Estimated by a model fitted to DFT

Q: What does estimated r2SCAN meta-GGA give for carbon interstitial migration in zircon-type ZrSiO4 (+4 charge state)?
A: The migration barrier is 1.78 eV.

Task: estimate the ML-estimated HSE06 hybrid DFT result for a carbon–lithium defect pair (C_La–Li_i) in rhombohedral lanthanum aluminium oxide.
Answer: binding energy (positive if they attract) (C_La(-3) + Li_i(+1) → C_La–Li_i(-2)) 1.7 eV